Estimated by a model fitted to DFT

- monoclinic HfO$_2$ (P2$_1$/c), W–Mn defect pair (W$_{\mathrm{Hf}}$–Mn$_{\mathrm{Hf}}$): ML-estimated HSE06 (remark: shallow levels aren't counted) trap level E$_t$ − E$_v$ (3+/2+) 0.64 eV
- ZnTe (F-43m), Hf on Zn's site next to Si on Zn's site: surrogate HSE06 (remark: shallow levels aren't counted) trap level E$_t$ − E$_v$ (2+/0) 1.43 eV
- beta-Si$_3$N$_4$, Zr–Ge defect pair (Zr$_{\mathrm{Si}}$–Ge$_{\mathrm{Si}}$): ML-predicted HSE06 (remark: shallow levels aren't counted) trap level E$_t$ − E$_v$ (0/2-) 4.39 eV
- rhombohedral LaAlO3 (R-3c), Sc on Al's site next to Ti on La's site: ML-estimated HSE06 (remark: shallow levels aren't counted) trap level E$_t$ − E$_v$ (+/0) 3.2 eV
- monoclinic ZrO$_2$ (P2$_1$/c), W–F defect pair (W$_{\mathrm{Zr}}$–F$_{\mathrm{O}}$): estimated HSE06 (remark: shallow levels aren't counted) trap level E$_t$ − E$_v$ (0/-) 5.05 eV
- wurtzite GaN (P63mc), As on Ga's site next to interstitial K: ML-predicted HSE06 (remark: shallow levels aren't counted) trap level E$_t$ − E$_v$ (+/0) 3.18 eV
- alpha-quartz SiO2 (P3221), Te on O's site next to interstitial K: ML-estimated HSE06 (remark: shallow levels aren't counted) trap level E$_t$ − E$_v$ (+/-) 6.06 eV
- argutite (GeO$_2$), Co–Ga defect pair (Co$_{\mathrm{i}}$–Ga$_{\mathrm{Ge}}$): estimated HSE06 (remark: shallow levels aren't counted) trap level E$_t$ − E$_v$ (2+/+) 0.97 eV
- HfSiO$_4$ (I4$_1$/amd), Cl–B defect pair (Cl$_{\mathrm{O}}$–B$_{\mathrm{Si}}$): ML-estimated HSE06 (remark: shallow levels aren't counted) trap level E$_t$ − E$_v$ (3+/2+) 0.2 eV
- diamond cubic Si (Fd$\bar{3}$m), Ti–N defect pair (Ti$_{\mathrm{Si}}$–N$_{\mathrm{Si}}$): ML-HSE06 (remark: shallow levels aren't counted) trap level E$_t$ − E$_v$ (0/-) 0.7 eV
- HfZrO$_4$ (Pc), Ga–Fe defect pair (Ga$_{\mathrm{Hf}}$–Fe$_{\mathrm{Zr}}$), chemically ordered alloy: ML-HSE06 (remark: shallow levels aren't counted) trap level E$_t$ − E$_v$ (3-/4-) 5.34 eV
- ceria (CeO$_2$), Mn–Cl defect pair (Mn$_{\mathrm{i}}$–Cl$_{\mathrm{O}}$): ML-estimated HSE06 (remark: shallow levels aren't counted) trap level E$_t$ − E$_v$ (4+/3+) 1.8 eV
- bixbyite In$_2$O$_3$, I–Ca defect pair (I$_{\mathrm{O}}$–Ca$_{\mathrm{In}}$): estimated HSE06 (remark: shallow levels aren't counted) trap level E$_t$ − E$_v$ (2+/0) 1.12 eV
- hexagonal La$_2$O$_3$, Ni–In defect pair (Ni$_{\mathrm{i}}$–In$_{\mathrm{La}}$): ML-estimated HSE06 (remark: shallow levels aren't counted) trap level E$_t$ − E$_v$ (2-/3-) 5.2 eV
- B4 ZnO, Li–Si defect pair (Li$_{\mathrm{i}}$–Si$_{\mathrm{O}}$): estimated HSE06 (remark: shallow levels aren't counted) trap level E$_t$ − E$_v$ (5+/3+) 0.12 eV
- 3C-SiC (F$\bar{4}$3m), Sb–Pd defect pair (Sb$_{\mathrm{Si}}$–Pd$_{\mathrm{C}}$): ML-predicted HSE06 (remark: shallow levels aren't counted) trap level E$_t$ − E$_v$ (+/0) 0.98 eV
- wurtzite AlN (P6$_3$mc), In–Ge defect pair (In$_{\mathrm{Al}}$–Ge$_{\mathrm{Al}}$): ML-estimated HSE06 (remark: shallow levels aren't counted) trap level E$_t$ − E$_v$ (+/-) 4.68 eV
- alpha-Al$_2$O$_3$, Fe–Nb defect pair (Fe$_{\mathrm{i}}$–Nb$_{\mathrm{Al}}$): surrogate HSE06 (remark: shallow levels aren't counted) trap level E$_t$ − E$_v$ (5+/4+) 0.91 eV
- β-Ga2O3 (C2/m), Cl on O's site next to Li on Ga's site: estimated HSE06 (remark: shallow levels aren't counted) trap level E$_t$ − E$_v$ (+/0) 1.15 eV
- Si$_2$N$_2$O (Cmc2$_1$), Na–Ga defect pair (Na$_{\mathrm{Si}}$–Ga$_{\mathrm{N}}$): estimated HSE06 (remark: shallow levels aren't counted) trap level E$_t$ − E$_v$ (3+/2+) 1.03 eV
- tetragonal SrTiO3 (I4/mcm), F on O's site next to interstitial Cu: ML-predicted HSE06 (remark: shallow levels aren't counted) trap level E$_t$ − E$_v$ (3+/2+) 1.51 eV
- cubic Y$_2$O$_3$, Ti–S defect pair (Ti$_{\mathrm{Y}}$–S$_{\mathrm{O}}$): estimated HSE06 (remark: shallow levels aren't counted) trap level E$_t$ − E$_v$ (5+/3+) 0.78 eV
- zinc-blende SiGe (F$\bar{4}$3m), W–P defect pair (W$_{\mathrm{Si}}$–P$_{\mathrm{Si}}$), chemically ordered alloy: surrogate HSE06 (remark: shallow levels aren't counted) trap level E$_t$ − E$_v$ (+/0) 0.84 eV
- zinc-blende GaAs (F$\bar{4}$3m), F–In defect pair (F$_{\mathrm{i}}$–In$_{\mathrm{Ga}}$): ML-HSE06 (remark: shallow levels aren't counted) trap level E$_t$ − E$_v$ (+/-) 0.17 eV
- 2H-MoS$_2$, Se–F defect pair (Se$_{\mathrm{S}}$–F$_{\mathrm{S}}$): estimated HSE06 (remark: shallow levels aren't counted) trap level E$_t$ − E$_v$ (+/0) 0.54 eV
- zinc-blende AlAs, Si–Nb defect pair (Si$_{\mathrm{Al}}$–Nb$_{\mathrm{Al}}$): estimated HSE06 (remark: shallow levels aren't counted) trap level E$_t$ − E$_v$ (2+/+) 0.76 eV
- diamond (C), Na–vacancy defect pair (Na$_{\mathrm{i}}$–V$_{\mathrm{C}}$): estimated HSE06 (remark: shallow levels aren't counted) trap level E$_t$ − E$_v$ (-/2-) 5.25 eV
- zircon (ZrSiO$_4$), Zn–C defect pair (Zn$_{\mathrm{Zr}}$–C$_{\mathrm{O}}$): ML-predicted HSE06 (remark: shallow levels aren't counted) trap level E$_t$ − E$_v$ (5+/4+) 0.24 eV
- wurtzite BeO, Ta–Br defect pair (Ta$_{\mathrm{Be}}$–Br$_{\mathrm{O}}$): surrogate HSE06 (remark: shallow levels aren't counted) trap level E$_t$ − E$_v$ (4+/3+) 2.65 eV
- zinc-blende InP (F-43m), interstitial Cl next to interstitial N: estimated HSE06 (remark: shallow levels aren't counted) trap level E$_t$ − E$_v$ (+/0) 0.31 eV
- tetragonal rutile SnO$_2$, Fe–Na defect pair (Fe$_{\mathrm{i}}$–Na$_{\mathrm{Sn}}$): ML-HSE06 (remark: shallow levels aren't counted) trap level E$_t$ − E$_v$ (+/0) 1.26 eV
- zinc-blende GaSb (F$\bar{4}$3m), Cr–vacancy defect pair (Cr$_{\mathrm{i}}$–V$_{\mathrm{Ga}}$): surrogate HSE06 (remark: shallow levels aren't counted) trap level E$_t$ − E$_v$ (-/2-) 0.73 eV